These calculated values have been blurred a little, so none is exact.

The approximate HSE06 result for the migration energy barrier along the [0 0 1] direction of Pt hopping between interstitial positions in zircon-type ZrSiO₄ (No. 141, +2 charge state) is about 1.20 eV.
In the case of the Mo Σ13(320) GB (structure 2) with two C interstitials (sites 1 and 2), the segregation energy per point defect from approximate r²SCAN is -2.5 eV.
Evaluating the Schottky barrier to the valence band for CuGa₂/4H-SiC(0001) (remark: this method failed its lab check) with approximate r2SCAN with HSE06 band edges gives about 1.86 eV.
In the approximate r2SCAN (Ansatz, on a learned potential's structure, mesh ang: 32) description of a Σ11(332) grain boundary in Rh with C in hole 1, the segregation energy per point defect is -0.24 eV.
The approximate r²SCAN data give the 3D migration energy Em (upper bound) for vacancy-mediated S diffusion on the O sublattice in β-Ga₂O₃ (No. 12, neutral) as about 4.30 eV.
Density functional theory with approximate r2SCAN+rVV10 puts the W_sep for GaSb(110) (F-43m)/GeTe(11-20) (R3m) at about 0.50 J m-2.
We report the approximate HSE06 migration barrier for 3D percolation for H migration by the interstitial mechanism in CdTe (F-43m, zinc-blende, charge -1) as 0.99 eV.
The predicted migration barrier for 3D percolation for Ag hopping between interstitial positions in GaAs (+1 charge state), using approximate r²SCAN, is 0.2 eV.
Applied to a defect pair of an In dopant on a Hf site and a Mg dopant on a Hf site in monoclinic HfO₂ (No. 14), approximate r²SCAN gives the metastable transition level ε(-/2-) measured from the VBM as about 0.85 eV.
The approximate HSE06 data give the binding energy (EF at the CBM, isolated defects minus complex) for a defect pair of a substitutional B dopant and interstitial Na in Si as 0.26 eV.
As for F on C's site next to N on C's site in 4H-SiC (P63mc), the metastable transition level ε(2+/+) measured down from the CBM with approximate HSE06 comes out at 1.00 eV.
Modelling Y on Hf's site next to Zr on Hf's site in HfO2 (Pca21) with approximate HSE06, one finds that the transition level ε(0/-) measured down from the CBM is 5.91 eV.
